In place of calculations or measurements, all entries below give a machine-learned model's estimate of what the named method would yield. Some random noise has been added.

According to estimated r2SCAN, the dopant segregation energy (best interface site relative to the semiconductor interior, negative if the interface is preferred) for Zr5Ge3 on SiGe(110) with the Nb interstitial at the interface (remark: an idealized interface) equals -1.9 eV.
For a system consisting of a single B interstitial trapped by a vacant site bordered by four Sb in substitutional positions in silicon, the estimated HSE06 interstitial binding energy (relative to the existing neutral cluster and a distant neutral interstitial, positive if bound) is about 3.8 eV.
The value we adopt for the estimated r2SCAN relaxed separation energy per unit area of Ir(001) on Na2O(111) (antifluorite structure) with N at a coverage of 0.80 ML where the two meet (remark: not checked against measurements) is 0.39 J/m².
For a layer of Sc(0001) on a substrate of Si2N2O(110) (sinoite structure) with 3.0e14 Cr atoms per square centimetre sandwiched between them (remark: this method failed its lab check), estimated r2SCAN+rVV10 gives the relaxed separation work (lower of the values for leaving the impurity on the film or on the substrate) as about 2.6 J/m².
We consider germanium containing a single C interstitial attached to a vacancy with one N on neighbouring lattice sites (remark: all defects neutral), for which the estimated HSE06 stepwise interstitial binding energy is about 3.4 eV.
The estimated HSE06 number for the binding energy (cost of moving the two defects far apart, all species neutral) of S at an interstitial site and the Cd-on-Zr substitution side by side in monoclinic ZrO2 is 2.9 eV.
Going by estimated HSE06, the stepwise interstitial binding energy for Nb at an interstitial site added to a vacancy whose nearest neighbours include three Mg in Ge (remark: all defects neutral) should be 2.3 eV.
System: a complex of the In_W substitutional defect and one Cl atom adsorbed on the sheet at nearest-neighbour separation in monolayer WSe2; functional: estimated HSE06; neutral-state binding energy: 0.8 eV.
Estimated HSE06 predicts the pair binding energy for the 1NN complex of a single Zr atom replacing Zn with Re at a site normally held by Zn in ZnSe (F-43m) (remark: all defects neutral) to be 1.8 eV.
For the interfacial dopant segregation energy for an extra Pd atom between lattice sites at the interface that Si(001) forms with amorphous Mg0.8Al0.2O1.1 (remark: an idealized interface; a learned potential made the glass), the estimated r2SCAN value is about -0.3 eV.
Checked the estimated r2SCAN bulk-to-interface transfer energy (dopant energy at the best interface site minus that in the semiconductor) for an interface between Gd3Si5 and Ge(111) containing the W_i defect (remark: an idealized interface) and got about -3.73 eV.
